Surrogate-model predictions

According to ML-r2SCAN+rVV10, hexagonal Ru (0001) on top of cubic CdTe (111)B (remark: this method failed a lab check: work of separation) has a work of separation of 2.15 J/m².
At the ML-r2SCAN+rVV10 level, a film of Na (110) on W2B (101) (remark: this method has passed no lab check, and failed one on pairs that react) shows a work of separation of 1.54 J/m².
According to ML-r2SCAN+rVV10, a film of La (001) on MgO (001) (remark: this method failed a lab check: a work of adhesion's change between two substrates) has a work of separation of 0.47 J/m².
At the ML-r2SCAN+rVV10 level, Pbcn FeAl3Si2(110) on R-3m RbNdSe2(10-14) (remark: this method failed a lab check: work of separation) shows a work of separation of 0.89 J/m².